Surrogate-model predictions

gold(111) [Fm-3m] on an iron monostannide (20-21) [P6/mmm] substrate by ML-r2SCAN+rVV10 -> work per unit area to separate the interface into two free surfaces 2.24 J m⁻²
cerium(001) on a zirconium silicate (100) substrate by ML-r2SCAN+rVV10 (remark: this method failed a lab check: a work of adhesion's change between two substrates) -> reversible work per unit area to separate the interface into two free surfaces 1.74 J m⁻²
zirconium silicon sulfide (001) [P4/nmm] on a dicobalt boride (110) [I4/mcm] substrate by ML-r2SCAN+rVV10 -> work per unit area to separate the interface into two free surfaces 2.33 J m⁻²
silver oxide (110) [Pn-3m] on an aluminum arsenide (110) [F-43m] substrate by ML-r2SCAN+rVV10 -> work per unit area to separate the interface into two free surfaces 2.21 J m⁻²
CuAu(110) [P4/mmm] on an iridium(110) [Fm-3m] substrate by ML-r2SCAN+rVV10 -> work per unit area to separate the interface into two free surfaces 4.06 J m⁻²
V3B4(001) [Immm] on a barium hexafluorostannate (11-20) [R-3] substrate by ML-r2SCAN+rVV10 (remark: this method failed a lab check: work of separation) -> work per unit area to separate the interface into two free surfaces 1.74 J m⁻²
Fm-3m HfC(100) on P4132 Mo3Al2C(100) by ML-r2SCAN+rVV10 -> work per unit area to separate the interface into two free surfaces 3.22 J m⁻²
R-3c LaCuO3(01-12) on P63/mmc Nb2AlC(0001) by ML-r2SCAN+rVV10 -> work per unit area to separate the interface into two free surfaces 6.97 J m⁻²
P6/mmm TaB2(10-11) on Pnnm CaBr2(110) by ML-r2SCAN+rVV10 (remark: this method failed a lab check: work of separation) -> work per unit area to separate the interface into two free surfaces 0.38 J m⁻²
CoGa(111) [Pm-3m] on a gold(111) [Fm-3m] substrate by ML-r2SCAN+rVV10 -> work per unit area to separate the interface into two free surfaces 2.88 J m⁻²
germanium dioxide (110) [P42/mnm] on a rubidium telluride (110) [Fm-3m] substrate by ML-r2SCAN+rVV10 -> work per unit area to separate the interface into two free surfaces 0.69 J m⁻²
indium monotelluride (111) [Fm-3m] on a gallium oxide (10-11) [R-3c] substrate by ML-r2SCAN+rVV10 (remark: this method failed a lab check: work of separation) -> work per unit area to separate the interface into two free surfaces 0.92 J m⁻²
potassium telluride (110) [Fm-3m] on a copper gallium sulfide (101) [I-42d] substrate by ML-r2SCAN+rVV10 -> work per unit area to separate the interface into two free surfaces 0.69 J m⁻²
lanthanum monotelluride (100) [Fm-3m] on a platinum(100) [Fm-3m] substrate by ML-r2SCAN+rVV10 -> work per unit area to separate the interface into two free surfaces 3.25 J m⁻²
CuAu3(110) [Pm-3m] on a cobalt(II,III) oxide (110) [Fd-3m] substrate by ML-r2SCAN+rVV10 (remark: this method failed a lab check: work of separation) -> work per unit area to separate the interface into two free surfaces 2.06 J m⁻²
I4/mcm V5Si3(110) on Cmcm FeAl6(111) by ML-r2SCAN+rVV10 -> work per unit area to separate the interface into two free surfaces 3.55 J m⁻²